Estimates, from a fitted model

# ML-estimated elastic constant C11 [GPa]; ML-estimated atomic volume [Å³ per atom]; ML-estimated volume modulus [GPa]
In0.92Cd0.08: 52 25.7 41.5
CaHF: 114 13.22 62
Sm3Bi2I6Br9: 29.9 37.6 16.1
Fe0.2358Er0.7072O (Fm-3m, No. 225): 242 13.38 149
Ba2GeO4: 122 17.03 74
YbLa3 (Pm-3m, No. 221): 35.2 38.9 23.6
GaP0.94As0.06: 134 20.4 85
Ti(TeO4)2 (P213): 180 12.86 83
Al3In4As7: 103 25.3 67
BaB2Ir2C: 299 13.94 176
Mn8N: 233 11.86 144
Ca0.8Cs0.2: 16.9 53.3 10.7
Y0.92Tl0.08O1.4H0.2: 225 13.50 131
O0.05Si0.95C: 456 10.40 213
ZrTiMo2O10: 139 16.03 63
K3CoC2ClO6 (Fd-3, No. 203): 72 15.85 39.5
KBi3F10: 89 14.63 47.7
Ag0.35Bi0.55I1.6Br0.4: 29.5 37.9 16.5
MgTa2Pb3O9: 165 13.38 111
Nb0.85Mo0.15: 262 17.63 180
Te0.85Ti0.15: 77 31.1 26.6
Zr3SnHg3: 179 21.3 109
NdFeSbO: 155 19.07 81
Sb0.87Ir0.13: 121 26.9 71